Machine-learning estimates for materials that may not exist.

Compound; Method; Result
Co alloyed with N (T = 600 K); ML-r2SCAN meta-GGA; free energy of grain boundary segregation -0.63 eV
Bi2Te2Se(0001)/LaSeF(10-10) interface; ML-r²SCAN+rVV10 with HSE06 band edges; valence band offset of Bi2Te2Se with respect to LaSeF -0.03 eV